Estimated by a model fitted to DFT

compound  functional  remark  result
Ba2ZnO3(001)/AgIn5Se8(001) interface  ML-r2SCAN+rVV10  -  separation work 0.7 J m⁻²
CdGeAs2(101)/InP(110) interface  ML-r2SCAN+rVV10  -  separation work 0.8 J m⁻²
Fm-3m Ir(110) on I4/mcm Nb5Si3(110)  ML-r2SCAN+rVV10  -  separation work 5.7 J m⁻²
MoC(10-11)/HfSi(210) interface  ML-r2SCAN+rVV10  -  separation work 3.1 J m⁻²
P4132 Nb3Al2C(100) on P4/nmm BaHBr(001)  ML-r2SCAN+rVV10  this method failed a lab check: work of separation  separation work 0.6 J m⁻²
P21/m TaSe3(001) on P63/mmc NiAs(10-11)  ML-r2SCAN+rVV10  -  separation work 1.1 J m⁻²
P4/mmm CuAu(110) on P6/mmm LaZn5(10-10)  ML-r2SCAN+rVV10  -  separation work 2.7 J m⁻²
Sr(001) on Hf-ended HfB2(0001) (aluminium diboride structure)  ML-r2SCAN+rVV10  this method has passed no lab check, and failed one on pairs that react  ideal work of separation (W_sep) 1.7 J m⁻²
I4/mmm In(001) on P4/nmm PbBrF(001)  ML-r2SCAN+rVV10  this method failed a lab check: work of separation  separation work 0.3 J m⁻²
La2O2S(01-11)/tetragonal BaTiO3(100) interface  ML-r2SCAN+rVV10  -  separation work 1.6 J m⁻²
ScPt3(100)/HfC(100) interface  ML-r2SCAN+rVV10  -  separation work 3.2 J m⁻²
Im-3m W(110) on P42/mnm MgF2(100)  ML-r2SCAN+rVV10  this method failed a lab check: work of separation  separation work 0.8 J m⁻²
P42/mnm RuO2(100) on Pnma Sb2S3(100)  ML-r2SCAN+rVV10  this method failed a lab check: work of separation  separation work 0.6 J m⁻²
Ir(001) on NiSi2(111) (fluorite structure)  ML-r2SCAN+rVV10  this method has passed no lab check, and failed one on pairs that react  ideal work of separation (W_sep) 4.7 J m⁻²
Im-3m Ra(110) on Pbcn CaNb2O6(010)  ML-r2SCAN+rVV10  this method failed a lab check: work of separation  separation work 1 J m⁻²
DyH2(110)/TiAl(110) interface  ML-r2SCAN+rVV10  -  separation work 1.7 J m⁻²
Ima2 Ba2In2O5(100) on Pnma YCuS2(100)  ML-r2SCAN+rVV10  -  separation work 2 J m⁻²
P6/mmm YCo5(0001) on P63/mmc Ta3AlC2(0001)  ML-r2SCAN+rVV10  -  separation work 5 J m⁻²
TiN(100)/TaN(11-20) [P-6m2] interface  ML-r2SCAN+rVV10  -  separation work 3.4 J m⁻²
Cmce Ba5Sb4(100) on P42/mnm MgSb2O6(100)  ML-r2SCAN+rVV10  -  separation work 1.6 J m⁻²
Ta2C(0001)/VP(10-10) interface  ML-r2SCAN+rVV10  -  separation work 4 J m⁻²
Pt2Si(112)/VB(111) interface  ML-r2SCAN+rVV10  -  separation work 3.5 J m⁻²
Cmc21 K2Se3(010) on R-3 BaSnF6(01-12)  ML-r2SCAN+rVV10  -  separation work 0.5 J m⁻²
LaN(100)/NdOCl(001) interface  ML-r2SCAN+rVV10  -  separation work 0.4 J m⁻²
Pd(001)–β-gallia-type Al2O3(100) interface  ML-r2SCAN+rVV10  this method failed a lab check: a work of adhesion's change between two substrates  ideal work of separation (W_sep) 0.8 J m⁻²
ZrIr3(100)/LaMg3(100) interface  ML-r2SCAN+rVV10  -  separation work 3.9 J m⁻²
I4/mmm MoSi2(001) on P-4m2 HgCdTe2(100) [zincblende (110)]  ML-r2SCAN+rVV10  this method failed a lab check: work of separation  separation work 0.9 J m⁻²
V(110)/MnSb(10-10) interface  ML-r2SCAN+rVV10  -  separation work 3.4 J m⁻²
Nb3Au(111)/rhombohedral MoS2(0001) interface  ML-r2SCAN+rVV10  this method failed a lab check: work of separation  separation work 1.5 J m⁻²
NiAl(111)/SrMg(111) interface  ML-r2SCAN+rVV10  -  separation work 2.5 J m⁻²
P6/mmm AlB2(10-11) on P-3m1 Sc2C(0001)  ML-r2SCAN+rVV10  -  separation work 3.2 J m⁻²
RuB2(001)/LaSb(100) interface  ML-r2SCAN+rVV10  -  separation work 2.8 J m⁻²